compound, symmetry, case, functional, remark, result
Cs2PaBe8SbO14, P-1, -, ML-r2SCAN meta-GGA, -, enthalpy of formation -2.78 eV atom⁻¹
MgSn(BO3)2, R-3, fluorine on the oxygen site (F_{O}), ML-r2SCAN with HSE06 band edges, further charges may be stable, (0/-) level relative to the valence band maximum 4.89 eV
Sr5Ga6O14, Cmc21, -, ML-r2SCAN meta-GGA, -, shear modulus of elasticity 38.6 GPa
ML BiOBr/graphite interface, -, -, ML-r2SCAN+rVV10, -, unrelaxed work of adhesion 0.26 J m⁻²
cubic NaBr (110) grown on cubic SiGe (110), -, -, ML-r2SCAN+rVV10 with HSE06 band edges, -, valence band offset of the film with respect to the substrate -3.57 eV
ZnIn2SnP4, I-42m, Bi on Sn's site, "an ML model of the study of a defect (r2SCAN, against HSE06's band edges)", further charges may be stable, defect formation energy at mid-gap under the most favorable growth conditions 1.49 eV
Cd/BP (001) stack, -, -, ML-r2SCAN meta-GGA, -, interfacial energy γ 0.96 J m⁻²
amorphous Ge36Ag11Te53, -, -, ML-r2SCAN with HSE06's shift, a learned potential made the glass; this method failed a lab check, predicted optical gap E_opt from Tauc extrapolation 0.30 eV
cubic InAs (110)/monoclinic NbSb2 (001) stack, -, -, ML-r2SCAN+rVV10, this method failed a lab check, work of separation 1.79 J m⁻²
gadolinium ferrite (GdFeO3), R3c, -, "ML-r2SCAN+U, with HSE06's ε∞", -, total (electronic + ionic) dielectric constant 25.9
ML ZrNCl/Cd (0001) interface, -, -, ML-r2SCAN+rVV10 with HSE06 band edges, this method failed a lab check, n-type Schottky barrier 0.12 eV
amorphous Ti95Al5 oxynitride with 5% N, -, -, ML-r2SCAN+rVV10, a learned potential made the glass, density ρ 3.95 g cm⁻³